# ML estimates

When LuV6Sn6 (Pm) is calculated with ML-DFT-r2SCAN, the electrical resistivity at 300 K is 118 μΩ cm.
When Ca2AuSi2 (C2/m) is calculated with ML-DFT-r2SCAN, the bulk modulus B is 67 GPa.
We ran ML-DFT-r2SCAN on a V_Pd⁰ center in ScMnPd14 (P4/mmm) (under palladium-rich conditions) and found that its ΔE_f is 1.11 eV.
When Cs2CaSnCl6 (Fm-3m) is calculated with ML-r2SCAN+rVV10, the heat of formation is -2.19 eV per atom.
When monolayer Sb2Te3 contacted by Ag(111) is calculated with ML-r2SCAN+rVV10, the work per unit area to rigidly separate the interface is 0.83 J m⁻².
When monolayer GaTe contacted by TaN(100) is calculated with ML-r2SCAN+rVV10 with HSE06 band edges (remark: this method failed a lab check), the E_c − E_F at the interface is 0.47 eV.
We ran ML-r2SCAN with HSE06 band edges on the interface between HfOs and diamond(110) (remark: this method failed a lab check) and found that its E_c − E_F at the interface is 4.36 eV.
We ran ML-DFT-r2SCAN on the O–W antisite pair in BeW3O7 (P63) (charge: 0) and found that its defect formation energy E_form of a closely spaced antisite pair is 9.89 eV.
We ran ML-DFT-HSE06 on B6H10 (P2221) and found that its electronic dielectric constant is 2.63.
When Ca5Pb6Bi4Te18 (C2/m) is calculated with ML-r2SCAN+rVV10, the shear modulus is 18.9 GPa.
When Al0.125Ga0.875Sb/In0.1875Al0.8125As0.125Sb0.875 on InP(110) is calculated with ML-HSE06 + spin-orbit coupling (remark: this method failed a lab check), the conduction band offset ΔE_c (positive if lower in Al0.125Ga0.875Sb) is -0.04 eV.
We ran ML-r2SCAN+rVV10 with HSE06 band edges on the cubic ZrO2(110)/InP(110) heterointerface, lattice match 2 and found that its valence band offset ΔE_v (positive if lower in InP) is -2.63 eV.
We ran ML-DFT-r2SCAN on La2Ga4AlGe3 (P-4m2) and found that its plasma frequency ω_p is 4.97 eV.
We ran ML-DFT-HSE06 on BiMn(OH)2F4 (Imma) and found that its predicted band gap is 3.00 eV.
We ran ML-DFT-r2SCAN on the (110) surface of AgBO2 (I-42d) and found that its ionization energy is 5.54 eV.
When YScO3/KxNa1−xSbO3 (x = 0.5), (001) orientation, at the in-plane lattice constant of BaSn0.5Ge0.5O3 is calculated with an ML model of a dielectric-dependent hybrid + spin-orbit coupling (remark: this method failed a lab check), the conduction band offset ΔE_c (positive if lower in YScO3) is -4.04 eV.
We ran ML-G0W0 with spin-orbit coupling on Rb2Ti2Se5 (C2/m) and found that its predicted band gap is 1.79 eV.
When Cr2Sn(BO3)2F2 (I41/amd) is calculated with ML-DFT-r2SCAN, the electronic dielectric constant is 3.35.
We ran ML-DFT-r2SCAN on AgInUS4 (Pm) and found that its static dielectric constant is 19.6.
When Cd4CuTeSe4 (I-4) is calculated with ML-r2SCAN+rVV10, the predicted band gap is 0.00 eV.
We ran ML-DFT-r2SCAN on amorphous silicon niobium oxynitride (Si0.87Nb0.13O1.77N0.197) (remark: a learned potential made the glass) and found that its low-frequency dielectric constant is 5.23.
When a Hf3AlN(001)/GeSe(100) stack is calculated with ML-r2SCAN+rVV10 with HSE06 band edges (remark: this method failed a lab check), the E_c − E_F at the interface is 0.30 eV.
We ran ML-r2SCAN with HSE06 band edges on a C_Sb center in Ti2Ni2GaSb (I-42d) (remark: further charges may be stable) and found that its acceptor level (0/-) above E_v is 0.19 eV.
We ran ML-DFT-r2SCAN on RaCa6V4S17 (R-3m) (remark: without LO-TO splitting) and found that its highest optical phonon frequency at Γ is 519 1/cm.
When a CaC(131) slab (C2/m) is calculated with ML-r2SCAN+rVV10, the E_vac − E_F is 2.78 eV.
When ordered Ti7Ta0.5Nb0.5 (Amm2) is calculated with ML-DFT-r2SCAN, the bulk modulus B is 118 GPa.
We ran ML-r2SCAN+D3 on amorphous Ge25Si7S68 (remark: a learned potential made the glass) and found that its predicted bandgap energy with band tails omitted is 2.43 eV.
When K2Na2Nb20WO55 (P21/m) (evaluated at temperature T = 300 K) is calculated with ML-DFT-r2SCAN, the lattice thermal conductivity κ_l in the absence of isotopic disorder is 1.90 W/m·K.
We ran ML-DFT-r2SCAN on a Ni34Zn12N11(20-1) slab (Cmmm) and found that its E_vac − E_F is 4.94 eV.
When the tetragonal BaTiO3(110)/LaScO3(100) heterointerface is calculated with ML-r2SCAN+rVV10 with HSE06 band edges, the valence band offset ΔE_v (positive if lower in LaScO3) is 0.08 eV.
We ran ML-DFT-r2SCAN on a V_Pt⁰ center in Nb3Pt (Pm-3n) (under platinum-rich conditions) and found that its ΔE_f is 4.72 eV.
When Cd2ZrO4 (C2/m) is calculated with ML-DFT-r2SCAN, the hole effective mass is 1.72 m₀.